Estimated by a model fitted to DFT

Ge on Si's site next to Pd on Si's site in 4H-SiC was studied in ML-predicted HSE06, where its energy gain upon Ge_Si(0) + Pd_Si(-1) → Ge_Si–Pd_Si(-1) equals -0.07 eV.
Si on Ge's site next to interstitial Cl in alpha-Ge was studied in ML-HSE06, where its complex binding energy for total charge +1 equals 0.28 eV.
Mo on the Ga sublattice paired with substitutional S on the O site at nearest-neighbour distance in monoclinic Ga2O3 was studied in ML-predicted HSE06 (remark: shallow levels aren't counted), where its ε(+6/+5) referenced to the valence band edge equals 0.48 eV.
Carbon replacing a selenium atom paired with carbon substituting for selenium in bulk 2H-WSe2 was studied in ML-estimated HSE06 (remark: shallow levels aren't counted), where its transition level above valence band (0/-1) equals 0.81 eV.
Within ML-HSE06, the Ag_Zn-Zr_Zn complex in wurtzite ZnO is found to have a reaction energy gain for Ag_Zn(-1) + Zr_Zn(+2) → Ag_Zn–Zr_Zn(+1) of 1.06 eV.
A complex of Se at a site normally held by O and the Cr_i defect at nearest-neighbour separation in hexagonal La2O3 (P-3m1) was studied in estimated HSE06, where its charge-conserving binding energy for Se_O(+2) + Cr_i(+3) → Se_O–Cr_i(+5) equals -0.31 eV.
Within ML-predicted HSE06, one N atom in place of a host Te atom directly beside B at a site normally held by Cd in zinc-blende CdTe is found to have a pair binding energy for a Fermi level at the conduction band's bottom of 0.13 eV.
Within ML-estimated HSE06, a vacancy on the Zr site beside N on the O site in monoclinic ZrO2 (P21/c) is found to have a binding energy in the neutral charge state of 4.47 eV.
Within estimated HSE06, a complex of the N vacancy and a vacancy on the N site in wurtzite AlN (P63mc) (remark: shallow levels aren't counted) is found to have a transition level for +5/+4 relative to the VBM of 0.03 eV.
The first-neighbour pair formed by Hf substituting for O and the Si_Hf substitutional defect in polar orthorhombic HfO2 was studied in estimated HSE06, where its binding energy (positive if they attract) (Hf_O(+4) + Si_Hf(0) → Hf_O–Si_Hf(+4)) equals 2.89 eV.
Ba migration by the interstitial mechanism in ZrSiO4 (I41/amd) (zircon-type, charge +2) was studied in ML-r2SCAN, where its energy barrier for diffusion (excluding formation) equals 0.48 eV.
Mg at a site normally held by Ga immediately neighbouring one Mg atom in place of a host Ga atom in zinc-blende GaAs was studied in ML-HSE06, where its binding energy (positive if they attract) (Mg_Ga(-1) + Mg_Ga(-1) → Mg_Ga–Mg_Ga(-2)) equals -0.32 eV.